Calculated results with some random noise added

When La on Hf's site next to Zr on Hf's site in monoclinic HfO2 (P21/c) is calculated with approximate HSE06, the charge-state transition level (−/0) referenced to the VBM is 0.98 eV.
We ran approximate HSE06 on the aluminum–magnesium complex (Al(Si)–Mg(Si)) in quartz (silicon(IV) oxide) (#154) (remark: Al_Si–Mg_Si(-3) may not be converged) and found that its binding energy of the complex ((Al(Si)-Mg(Si))^{3-} from Al(Si)^{-} + Mg(Si)^{2-}, positive means attraction) is -2.44 eV.
When the hafnium–magnesium complex (Hf(In)–Mg(In)) in bixbyite diindium trioxide is calculated with approximate HSE06, the binding energy of the complex ((Hf(In)-Mg(In))^{0} from Hf(In)^{+} + Mg(In)^{-}, positive means attraction) is 0.12 eV.
We ran approximate HSE06 on the fluorine–nitrogen complex (F(O)–N(O)) in theta-aluminum(III) oxide and found that its charge-state transition level (0/+) referenced to the VBM is 1.77 eV.
We ran approximate HSE06 on the fluorine–fluorine complex (F(i)–F(i)) in alpha-gallium mononitride (remark: F_i can rearrange into a lower defect) and found that its binding energy of the complex ((F(i)-F(i))^{-} from F(i)^{-} + F(i)^{0}, positive means attraction) is 1.44 eV.
We ran approximate HSE06 on Al on Ge's site next to Si on Ge's site in rutile GeO2 (P42/mnm) and found that its binding energy of the complex (EF = Ev + Eg/2, positive means attraction) is -0.44 eV.
When the bismuth–indium complex (Bi(Si)–In(Si)) in diamond cubic elemental silicon is calculated with approximate HSE06, the binding energy of the complex (EF = Ev + Eg/2, positive means attraction) is 0.84 eV.
When the magnesium–strontium complex (Mg(Zr)–Sr(Zr)) in monoclinic zirconium(IV) oxide (#14) is calculated with approximate HSE06 (remark: the host may rearrange around Mg_Zr–Sr_Zr(0); the host may rearrange around Mg_Zr(+2); the host may rearrange around Sr_Zr(+2)), the binding energy of the complex (Fermi level at the host's own trapped hole's level, positive means attraction) is 0.05 eV.
When the carbon–yttrium complex (C(O)–Y(Hf)) in monoclinic ordered Hf0.5Zr0.5O2 (#7) (ordered alloy) is calculated with approximate HSE06 (remark: the host may rearrange around C_O–Y_Hf(+3)), the charge-state transition level (+/3+) referenced to the VBM is 2.79 eV.
We ran approximate HSE06 on the titanium–vacancy complex (Ti(Si)–V(Si)) in 4H-carborundum (remark: Ti_Si–v_Si can rearrange into a lower defect; v_Si can rearrange into a lower defect) and found that its binding energy of the complex ((Ti(Si)-V(Si))^{3-} from Ti(Si)^{0} + V(Si)^{3-}, positive means attraction) is 0.64 eV.
We ran approximate HSE06 on the tantalum–hydrogen complex (Ta(Mo)–H(i)) in 2H-moly disulfide and found that its binding energy of the complex (p-type limit, EF = Ev, positive means attraction) is 0.48 eV.
When the arsenic–selenium complex (As(Ga)–Se(As)) in zinc blende gallium monoarsenide is calculated with approximate HSE06, the binding energy of the complex (neutral pair from neutral constituents, positive means attraction) is 0.74 eV.
We ran approximate HSE06 on the boron–fluorine complex (B(Si)–F(i)) in zinc blende Si0.5Ge0.5 (#216) (ordered alloy) (remark: B_Si–F_i(0) can rearrange into a lower defect; B_Si–F_i can rearrange into a lower defect; B_Si(-1) can rearrange into a lower defect; F_i can rearrange into a lower defect) and found that its binding energy of the complex (EF = Ev + Eg/2, positive means attraction) is -0.04 eV.